Machine-learning estimates, not calculations

According to ML-HSE06, a single Se atom replacing Si immediately neighbouring an extra Cr atom between lattice sites in Si-I (remark: shallow levels aren't counted) has a E(+1/0) − E_VBM of 1.03 eV.
According to surrogate HSE06, the V_As-Li_i complex in cubic GaAs has a binding energy (positive if they attract) (v_As(-1) + Li_i(+1) → v_As–Li_i(0)) of 0.77 eV.
According to ML-predicted HSE06, the Be-on-Si substitution next to Lu substituting for Si in alpha-quartz SiO2 in P3221 has a binding energy for Be_Si(-2) + Lu_Si(-1) → Be_Si–Lu_Si(-3) of -1.66 eV.
According to ML-estimated HSE06, Cd on Al's site next to F on O's site in α-Al2O3 in R-3c has a neutral complex dissociation energy of 7.88 eV.